Rough figures, taken from calculations and perturbed at random.

In approximate HSE, the metastable transition level below conduction band (0/-1) associated with a Nb substitutional on Ti complexed with a vacant Ti site (Nb_Ti–Va_Ti) in rutile (TiO2) (remark: sensitive to the host's soft mode; the host may rearrange around Nb_Ti–v_Ti(0)) is about 2.44 eV.
The approximate HSE06+SOC shift of the electron barrier for B substituting for Si in plane 3 (site 4, 4 Si neighbors) at the a-Ti0.50Si0.50/Si interface, sample 14 is about 0.22 eV.
With exchange and correlation described by approximate HSE, the binding energy (positive if they attract) (v_S(-1) + H_i(0) → v_S–H_i(-1)) for a vacant S site complexed with H in an interstitial position (Va_S–H_i) in tungstenite (WS2) (P63/mmc) is 2.21 eV.
For a system consisting of Al on La's site next to Si on La's site in hexagonal La2O3 (P-3m1), the approximate HSE transition level below conduction band (+2/+1) is 4.40 eV.
